However they are worded, all statements below give machine-learned estimates of the named method's results, not calculations or measurements. Some random noise has been added.

For reference, the ML-predicted r2SCAN best-site segregation energy (interface minus semiconductor interior) for the PtGe2 (CaCl2 type)/Ge (100) heterointerface hosting a single aluminum interstitial (remark: an idealized interface) is -3.17 eV.
Property: segregation energy (dopant energy at the best interface site minus that inside the semiconductor); system: the niobium interstitial at the plane of contact between LaB6 and Si (111) (remark: an idealized interface); ML-predicted r2SCAN value: -0.93 eV.
The ML-predicted r2SCAN data give the dopant segregation energy for an extra titanium atom between lattice sites in the interfacial region of Ti (hcp)/Si (100) (remark: an idealized interface) as -1.53 eV.
Result for an interface between Yb and Ge (111) containing an interstitial ruthenium atom (remark: an idealized interface), ML-predicted r2SCAN level, interface segregation energy (referenced to the dopant inside the semiconductor, negative if the best interface site attracts it): -1.47 eV.
For the segregation energy (minimum dopant energy over interface sites minus its energy within the semiconductor) of a single iron interstitial sitting between the LaCu2 film and the Si (111) surface (remark: an idealized interface), ML-predicted r2SCAN yields -1.69 eV.
At the ML-predicted r2SCAN level, the dopant segregation energy (best interface site relative to the semiconductor interior, negative if the interface is preferred) for the Zr5Ge3/Si (111) interface with the molybdenum interstitial (remark: an idealized interface) is about -3.03 eV.
Going by ML-predicted r2SCAN, the interface segregation energy (lowest-energy interface site minus semiconductor bulk site) for substitutional tellurium on the Si site at the buried interface of YB2-covered Si (100) (remark: an idealized interface) should be -2.4 eV.
When sodium at an interstitial site at the boundary between Si (100) and a film of Er5Si3 (remark: an idealized interface) is treated with ML-predicted r2SCAN, the interface segregation energy (lowest-energy interface site minus semiconductor bulk site) is -1.96 eV.
The ML-predicted r2SCAN result for the best-site segregation energy of silver at an interstitial site at the boundary between Si (100) and a film of CoAl (CsCl type) (remark: an idealized interface) is about -2.05 eV.
ML-predicted r2SCAN segregation energy (best interface site versus semiconductor bulk, negative values favour pile-up) for a single lithium interstitial at the interface of GdSi (FeB type) on Si (110) (remark: an idealized interface): -0.4 eV.
For reference, the ML-predicted r2SCAN interfacial segregation energy (energy at the preferred interface site, taking the semiconductor interior as zero) for one selenium atom in place of a host Ge atom at the boundary between Ge (100) and a film of Cr (bcc) (remark: an idealized interface) is about -2.5 eV.
Method: ML-predicted r2SCAN; property: interface segregation energy; structure: the VSi2/Si (110) interface with an interstitial copper atom (remark: an idealized interface); value: about -1.9 eV.
Applied to an extra zirconium atom between lattice sites at the junction of W and Si (100) (remark: an idealized interface), ML-predicted r2SCAN gives the interface segregation energy as -2.6 eV.
The best-site segregation energy (interface minus semiconductor interior) that ML-predicted r2SCAN assigns to the Cu_i defect in the interfacial region of Ta2Si (CuAl2 type)/Si (100) (remark: an idealized interface) is -0.9 eV.
This section concerns substitutional carbon at the Si (100) face beneath a layer of CaAl2 (relaxed from COD 1010450) (remark: an idealized interface), whose segregation energy in ML-predicted r2SCAN is about 0.2 eV.
The ML-predicted r2SCAN data give the segregation energy (energy change on moving the dopant from inside the semiconductor to its most stable interface site) for carbon substituting for Si at the boundary between Si (100) and a film of TaNi3 (remark: an idealized interface) as -0.2 eV.
Evaluating the segregation energy per dopant atom for a single zirconium interstitial at the boundary between Si (111) and a film of Hf5Si3 (Mn5Si3 type) (remark: an idealized interface) with ML-predicted r2SCAN gives about -2.06 eV.
